Approximate values: calculated results with some random noise added.

What does approximate r2SCAN give for the energy to move the dopant from the main interface site to the Sb site in the third atomic layer of GaSb of selenium substituted for antimony at the interface of InAs grown on GaSb(001) (1.33 × 10¹⁴ atoms per square centimeter)? 0.2 eV.
With approximate r2SCAN, the E(In site, bulk In0.5Ga0.5As) − E(main interface site) for boron substituted for gallium or indium at the interface between In0.5Ga0.5As and the InP(001) substrate (1.43 × 10¹⁴ atoms per square centimeter) is 0.2 eV.
The approximate HSE06 E(Ga site, bulk GaAs) − E(main interface site) for cadmium substituted for gallium or indium at the interface between In0.5Ga0.5P and the GaAs(001) substrate (1.56 × 10¹⁴ atoms per square centimeter) is about 0.16 eV.
Modelling the Si0.75Ge0.25/Si(110) interface containing F interstitials (1.19 × 10¹⁴ atoms per square centimeter) (remark: the alloy is an ordered stand-in) with approximate r2SCAN, one finds that the energy of an interstitial at the interface relative to the main interface site is about -0.04 eV.
With approximate r2SCAN, the relative energy E_rel on a lattice site in the 1st atomic plane of Ge (main interface site taken as zero) for Mg_Ge or Mg_Si at the Ge/Si(111) interface (1.95 × 10¹⁴ atoms per square centimeter) is about 0.18 eV.
Approximate HSE06 puts the E(As site, bulk Al0.25Ga0.75As) − E(main interface site) for selenium substituted for arsenic at the interface of Al0.25Ga0.75As grown on GaAs(001) (1.56 × 10¹⁴ atoms per square centimeter) at -0.04 eV.
The short answer is that the approximate HSE06 relative energy (Al site in the 2nd atomic layer of AlN vs. main interface site) for Cd in place of Al or Ga at the interface of AlN on GaN(0001) (2.85×10¹⁴ per cm²) is about -0.1 eV.
For gallium substituted for aluminum or indium at the interface between In0.5Al0.5As and the InP(001) substrate (1.43 × 10¹⁴ atoms per square centimeter), the E(Al site, bulk In0.5Al0.5As) − E(main interface site) expected from approximate r2SCAN is about 0.10 eV.
For the E(Al site, bulk In0.5Al0.5As) − E(main interface site) for manganese substituted for aluminum or indium at the interface between In0.5Al0.5As and the InP(001) substrate (1.43 × 10¹⁴ atoms per square centimeter), the approximate HSE06 value is -0.11 eV.
Here the substitutional impurity energy in the second atomic plane of germanium, referenced to the principal interface site for Se_Ge or Se_Si at the Ge/Si(110) interface (1.59 × 10¹⁴ atoms per square centimeter) is given by approximate r2SCAN as about 0.0 eV.
